These calculated values have been blurred a little, so none is exact

Q: What does approximate DFT-HSE06 give for a tin atom occupying a hafnium lattice site neighboring nitrogen at an interstitial site in m-hafnium dioxide?
A: The transition level ε(-/3-) measured from the VBM is 3.78 eV.

Task: estimate the approximate DFT-HSE06 result for a carbon interstitial neighboring hydrogen at an interstitial site in 4H-silicon carbide (P63mc, hexagonal).
Answer: E_bind for (C_i-H_i) (q = -1) from C_i (q = 0) + H_i (q = -1) (energy cost of separating the pair) 2.12 eV

Q: What does approximate DFT-HSE06 give for Sn migration by the interstitial mechanism in Al2O3 (R-3c) (corundum, charge +4) (remark: 1 of the search's elastic bands or relaxations gave no result, which could hide a lower path; In r2SCAN a form with the displaced host atom further from the guest, or the host further rearranged, lies up to 0.4 eV below the lowest compact form)?
A: The migration barrier for 3D diffusion is 3.88 eV.